Surrogate-model predictions

Within estimated HSE, a pair made of a Li interstitial and a N interstitial (Li_{i}–N_{i}) in 4H-SiC is found to have an Eb (Li_{i} (q = +1) + N_{i} (q = -1) -> (Li_{i}–N_{i}) (q = 0), energy released on pairing) of 1.93 eV.
A pair made of a Sn dopant on a Hf site and a Sn dopant on a Hf site (SnHf–SnHf) in orthorhombic HfO2 (hafnium oxide) in Pca21 was studied in ML-estimated HSE, where its Eb (EF at the CBM, energy released on pairing) equals -0.18 eV.
A pair made of a C dopant on a Zr site and a La dopant on a Zr site (CZr–LaZr) in monoclinic ZrO2 was studied in surrogate HSE, where its Eb (C_{Zr} (q = +2) + La_{Zr} (q = 0) -> (C_{Zr}–La_{Zr}) (q = +2), energy released on pairing) equals 1.48 eV.
Within ML-estimated HSE, As on Ge's site next to Zn on Ge's site in diamond-cubic Ge in Fd-3m is found to have an Eb (neutral defects, energy released on pairing) of 1.62 eV.
Within surrogate HSE, a pair made of a Mn dopant on an In site and a Zr dopant on a Zn site (MnIn–ZrZn) in monoclinic InGaZnO4 (indium gallium zinc oxide) in P2/m (alloy in an ordered configuration) is found to have an Eb (neutral defects, energy released on pairing) of 0.18 eV.
A pair made of substitutional P and a C interstitial (P_{Si}–C_{i}) in c-Si was studied in surrogate HSE, where its Eb (P_{Si} (q = +1) + C_{i} (q = 0) -> (P_{Si}–C_{i}) (q = +1), energy released on pairing) equals 0.42 eV.
Within ML-estimated HSE, a pair made of a La dopant on a Ga site and a P dopant on an O site (LaGa–PO) in monoclinic Ga2O3 is found to have an Eb (La_{Ga} (q = 0) + P_{O} (q = +3) -> (La_{Ga}–P_{O}) (q = +3), energy released on pairing) of 0.42 eV.
Within surrogate HSE, a pair made of a Li dopant on an Al site and a Na interstitial (Li_{Al}–Na_{i}) in α-Al2O3 is found to have an Eb (EF at midgap, energy released on pairing) of 1.48 eV.